Estimated by a model fitted to DFT

Formula	Space group	Case	Method	Remark	Result
α-Al2O3	-	vacancy left by a missing O atom in the first coordination shell of Te substituting for O	ML-HSE06	shallow levels aren't counted	transition level above valence band (-1/-2) 7.64 eV
diamond cubic Si	Fd-3m	Pd_Si-Ni_i complex	estimated HSE06	shallow levels aren't counted	thermodynamic charge transition level (+1/0) from the valence band 0.27 eV
HfZrO4	Pc	complex of a lanthanum atom occupying a hafnium site and tungsten in place of one zirconium atom, an ordered alloy	ML-estimated HSE06	shallow levels aren't counted	ε(+1/0) above the valence band maximum 3.3 eV
polar orthorhombic HfO2	-	arsenic atom occupying an oxygen site next to magnesium substituting for hafnium	surrogate HSE06	shallow levels aren't counted	transition level above valence band (-2/-3) 3.16 eV
β-Si3N4	P63/m	O interstitial with a single C interstitial as its nearest neighbour	estimated HSE06	shallow levels aren't counted	ε(-1/-2) referenced to the valence band edge 3.53 eV
hexagonal La2O3	P-3m1	Lu on La's site next to interstitial vanadium (V, which isn't a vacancy)	estimated HSE06	shallow levels aren't counted	(3+/2+) defect level above the top of the valence band 2.83 eV
monoclinic ZrO2	-	C occupying one Zr site adjacent to the Al_Zr substitutional defect	surrogate HSE06	shallow levels aren't counted	energy of the +1/0 transition above the valence band top 0.89 eV
bixbyite Sc2O3	-	single Ge atom replacing Sc and P occupying one O site side by side	ML-estimated HSE06	shallow levels aren't counted	transition level above valence band (0/-2) 4.52 eV